Estimates, from a fitted model

# ML-estimated band gap [eV]; ML-estimated volume per atom [Å³]
As2P3O9 5.27 13.59
AgSnAs (P63mc) 0.43 23.2
CdH1.94K0.06O2 4.42 10.17
Zn0.96Cd0.04TiN2 2.43 11.90
VCO3 2.10 9.48
Si0.2Sn0.8 0.34 30.2
TlPb0.3Sn0.7I3 1.78 40.6
Nd4S3O4 2.65 18.61
K3Nb2O11P 3.49 15.53
CoAs2F12 4.96 13.23
DyCd3Fe3P6 0.35 17.08
CuGeK2S4 2.40 24.8
CsAg2TeSe6 1.57 29.4
Al5PbC2SBrN6 3.28 15.96
K2Mg(SnSe3)2 1.99 30.1
KHg2Br3Cl2 3.34 31.1
Rb3InS3 3.16 32.8
BeAg2GeTe4 0.95 27.8
Er0.1VBi0.9O4 2.64 13.75
Na3AlTe2.82Ni0.18 2.07 30.7
Mg0.3GeCo0.7O3 3.22 10.82
Na5MoTe0.08O3.92N 2.96 14.94
KBiO3 2.38 16.63
Ru0.7Rh0.3AsS 1.15 16.16